Estimates from a network trained on simulations (not first-principles results).

Compound  Theory  Remark  Result
junction between SrZr0.25Ge0.75O3 and Ba0.5Sr0.5HfO3 on a (001) GdScO3 substrate  an ML model of a dielectric-dependent hybrid+SOC  this method failed a lab check  VBM of SrZr0.25Ge0.75O3 relative to Ba0.5Sr0.5HfO3 0.43 eV
junction between PbSnO3 and Ca0.5Pb0.5ZrO3 on a (001) LaGa0.25Sc0.75O3 substrate  an ML model of a dielectric-dependent hybrid+SOC  this method failed a lab check  VBM of PbSnO3 relative to Ca0.5Pb0.5ZrO3 -0.57 eV